Machine-learning estimates, not calculations

| formula | symmetry | case | theory | result |
|---|---|---|---|---|
| aluminum nitride | - | (As$_{\mathrm{Al}}$ + Mn$_{\mathrm{Al}}$) complex | surrogate HSE | binding energy of the complex (energy cost of separating the pair) for E$_{F}$ = E$_{v}$ + E$_{g}$/2 1.27 eV |
| gallium nitride | - | (Ca$_{\mathrm{Ga}}$ + Cu$_{\mathrm{i}}$) complex | ML-HSE | binding energy of the complex (energy cost of separating the pair) for neutral defects 3.6 eV |
| 4H-SiC | P63mc | Be on Si's site next to O on Si's site | surrogate HSE | binding energy of the complex (energy cost of separating the pair) for p-type limit, E$_{F}$ = E$_{v}$ 1.22 eV |
| indium phosphide | - | (Se$_{\mathrm{P}}$ + Ni$_{\mathrm{i}}$) complex | estimated HSE | binding energy of the complex (energy cost of separating the pair) for Se$_{\mathrm{P}}^{1+}$ + Ni$_{\mathrm{i}}^{0}$ ⇌ (Se$_{\mathrm{P}}$–Ni$_{\mathrm{i}}$)$^{1+}$ 0.01 eV |
| diamond cubic Si | Fd-3m | Sn on Si's site next to interstitial Mn | estimated HSE | binding energy of the complex (energy cost of separating the pair) for n-type limit, E$_{F}$ = E$_{c}$ 0.1 eV |
| zircon (ZrSiO$_{4}$) | - | (C$_{\mathrm{Zr}}$ + F$_{\mathrm{O}}$) complex | estimated HSE | binding energy of the complex (energy cost of separating the pair) for neutral defects 2.42 eV |
| alpha-alumina | R$\bar{3}$c, no. 167 | (K$_{\mathrm{Al}}$ + N$_{\mathrm{O}}$) complex | surrogate HSE | binding energy of the complex (energy cost of separating the pair) for K$_{\mathrm{Al}}^{0}$ + N$_{\mathrm{O}}^{2+}$ ⇌ (K$_{\mathrm{Al}}$–N$_{\mathrm{O}}$)$^{2+}$ 4.07 eV |
| wurtzite beryllium oxide | P6$_{3}$mc, no. 186 | (F$_{\mathrm{O}}$ + Na$_{\mathrm{Be}}$) complex | estimated HSE | binding energy of the complex (energy cost of separating the pair) for F$_{\mathrm{O}}^{1+}$ + Na$_{\mathrm{Be}}^{0}$ ⇌ (F$_{\mathrm{O}}$–Na$_{\mathrm{Be}}$)$^{1+}$ 0.99 eV |